Estimates, from a fitted model

ML-estimated bandgap [electron volts]:
Cs₀.₆Li₀.₄BrO₃ is 5.6
Na₃ScB₁.₆Ga₀.₄O₆ [No. 14] is 5.0
Cs₆Ga₃Ag₄Cl₁₉ is 3.9
RbAgZrS₃ [No. 63] is 1.8
Cs₂Nb₀.₈₅V₀.₁₅CuSe₄ is 1.9
Cs₂NaDy₂VF₁₄ is 4.2
LiFO5Sm5H6 is 3.7
SrGa2SiS6 is 3.6
MgMnLa₂O₆ is 2.3
BaSrMn₀.₂Mg₀.₈Sb₂ is 0.68
Ga₂TeS₀.₁Se₃.₉ is 1.9
Dy4I5 is 0.46
Cs₀.₀₃Rb₀.₉₇CdGaTe₃ [No. 8] is 1.7
RbCeCdSe3 is 2.3
Si₄Ni₄B₂H₂PbO₁₈ is 3.6
Lu₀.₆Er₀.₄VO₄ [No. 141] is 3.7
CaIr₄Ge₄In₂ is 0.26
SrCoSO is 1.4
Si₂₂Ru is 0.9
KCu₃Se₂ is 1.2
LiZn₄(BO₃)₃ [No. 13] is 2.8
BiCoS₃ [No. 99] is 0.71
Ti₃Na₁₈Al₃LuO₂₁ is 4.1
AgMg2AlS4 is 3.5